Surrogate-model predictions

P6/mmm YCo5(10-10) on Fd-3m YRh2(100) by surrogate r2SCAN+rVV10 => work of interfacial separation 3.7 J/m2
Zn(0001) on SnO2(110) (rutile structure) by surrogate r2SCAN+rVV10 (remark: this method failed a lab check: a work of adhesion's change between two substrates) => work of separation (WoS) 1.2 J/m2
Ge$_4$As$_2$Te$_7$(0001) with a ThN(100) overlayer by surrogate r2SCAN+rVV10 (remark: this method failed a lab check: work of separation) => work of interfacial separation 1.6 J/m2
BiOCl(001) with a hexagonal Si$_3$N$_4$(10-10) overlayer by surrogate r2SCAN+rVV10 => work of interfacial separation 0.5 J/m2
FeSn(10-10) with a Nb$_4$AlC$_3$(0001) overlayer by surrogate r2SCAN+rVV10 => work of interfacial separation 3.4 J/m2
BP(111)B with a GeSb$_2$Te$_4$(0001) overlayer by surrogate r2SCAN+rVV10 => work of interfacial separation 0.4 J/m2
LiC(101) with a ThSiO$_4$(100) overlayer by surrogate r2SCAN+rVV10 => work of interfacial separation 0.6 J/m2
CaPtO$_3$(010) with a Ru$_7$B$_3$(10-10) overlayer by surrogate r2SCAN+rVV10 (remark: this method failed a lab check: work of separation) => work of interfacial separation 2.7 J/m2